Estimates, from a fitted model

For each compound: ML-estimated work function [eV]; ML-estimated thermal conductivity [W m⁻¹ K⁻¹]
SnBi1.95Fe0.05Te4 5.0 0.69
ordered Ba0.5Sr1.5Sn 2.5 0.78
Ge4Bi6Te13 5.0 0.70
Na4PbS4 (space group No. 114) 4.3 1.0
InO 4.6 21
InPSSe3 5.3 1.3
Rh0.9As0.1 5.0 29
PdFeSN 4.9 17
Tl2SCl6 5.5 0.62
Rb2SeI6 (space group No. 225) 5.1 0.46
Hf0.97Sm0.03C0.91 4.0 32
Re3C 5.2 31
Sn0.9Ge0.1Se 4.8 0.9
Bi1.78B0.22Te1.85Se1.15 (space group No. 166) 5.0 0.63
Br3BPC3F9 5.5 1.3
Mn3Bi2O6 4.4 2.0
Pd0.6Ge0.4O2 6.8 17
Si0.02P0.98 4.7 11
Sc3S 3.2 6.3
GdAgCl4 4.9 0.71
Zr8I11 3.8 1.1
BaCNOBr 4.3 1.2
CsCa0.99Tm0.01I0.6Br2.4 3.9 0.61
RbZr2TiS8 (space group No. 9) 4.5 1.2